Formula; Symmetry; Method; Surface energy [J/m²]
triclinic As2FeNi3 (010) surface; P-1; ML-r2SCAN+rVV10; 1.31
monoclinic As3O9Sc (010) surface; Cc; ML-DFT (r2SCAN); 0.96